Estimates, from a fitted model

# ML-estimated Debye temperature θ_D [K]; ML-estimated formation enthalpy [eV atom⁻¹]; ML-estimated melting temperature T_m [K]; ML-estimated linear thermal expansion coefficient [10⁻⁶/K]
CaCdBi: 170, -0.57, 1095, 19
Ti0.93Ta0.07: 328, -0.01, 1703, 9
LaNi2P0.3Ge1.7: 324, -0.75, 1633, 14
La4S8Pt: 282, -2.04, 1751, 12
Fe6YAs4: 351, -0.39, 1440, 15
V2SnHf: 301, -0.31, 1785, 9
LaMgIr [P-62m]: 205, -0.59, 1369, 12
Ni2GeS4: 354, -0.50, 1211, 13